Approximate values: calculated results with some random noise added.

The short answer is that the approximate HSE06 hybrid DFT energy barrier for migration within the (1 0 0) plane for In(i) migration in monoclinic HfO2 (P21/c, 1+ charge state) is about 2.02 eV.
Entry for Ti migration by the interstitial mechanism in WS2 (P63/mmc, bulk 2H, charge +1, unpaired electrons: 3): approximate HSE06 hybrid DFT energy barrier for migration within the (0 0 1) plane = about 1.0 eV.
Checked the approximate r2SCAN meta-GGA E_mig for 3D diffusion for Cu(i) migration in 4H-SiC (P63mc, 1+ charge state) and got 1.9 eV.
As for In(i) migration in θ-Al2O3 (C2/m, 3+ charge state) (remark: The r2SCAN search in the smaller supercell gave a path whose top lies 0.5 eV above this path's highest saddle in that same cell; In r2SCAN a form with the displaced host atom further from the guest, or the host further rearranged, lies up to 0.5 eV below the lowest compact form; The r2SCAN search in 100 sites also met a path whose top is at only about 0.8 eV), the energy barrier for migration along [0 1 0] with approximate r2SCAN meta-GGA comes out at about 0.8 eV.
The approximate HSE06 hybrid DFT result for the energy barrier for migration along [0 0 1] of F migration by the interstitial mechanism in TiO2 (P42/mnm, rutile, charge -1) (remark: In r2SCAN a form with the displaced host atom further from the guest, or the host further rearranged, lies up to 0.2 eV below the lowest compact form) is about 0.64 eV.
For migration of the La(Zr)–V(Zr) pair in monoclinic ZrO2 (P21/c, 5- charge state), the energy barrier for migration along [0 0 1] expected from approximate HSE06 hybrid DFT is 2.42 eV.
In this work, the E_mig for 3D diffusion for migration of the Co(Ti)–V(Ti) pair in hcp Ti (P63/mmc) (remark: The search reached its limit of time before it had tried every likely hop, so a lower path is likelier than usual) at the approximate r2SCAN meta-GGA level is 0.6 eV.
